compound  space group  case  theory  remark  result
1L-HfSe₂ in contact with CoSi₂(111)  -  -  ML-r²SCAN+rVV10  -  rigid work of separation 0.53 J m⁻²
FeNbO₂F₄  P2₁, #4  -  ML-r²SCAN+U  -  effective hole mass 5.3 mₑ
LaMg8Ag4  I4/mmm  (310) surface  ML-DFT-r2SCAN  -  E_surf 0.96 J m⁻²
amorphous Ge–As–Sb–Se (35 at.% Ge, 35 at.% As, 5 at.% Sb and 25 at.% Se)  -  -  ML-r²SCAN+rVV10  a learned potential made the glass  energy of formation 0.01 eV per atom
amorphous Mg–Ge–Si–Se (33 at.% Mg, 25 at.% Ge, 23 at.% Si and 19 at.% Se)  -  -  ML-r²SCAN+rVV10  a learned potential made the glass  density ρ 3.58 g/cm^3
Na₂SrBr₄  Cmc2₁, #36  -  ML-r²SCAN+rVV10  -  electron effective mass 0.38 mₑ
film of Ta₃Si on HfSiO₄  -  -  ML-DFT-r2SCAN  a learned potential made the glass; this method failed a lab check  effective work function of the metal on the dielectric 4.17 eV
Sc₃SeS₂  P6₃mc, #186  -  ML-DFT-HSE06  -  predicted bandgap energy 0.00 eV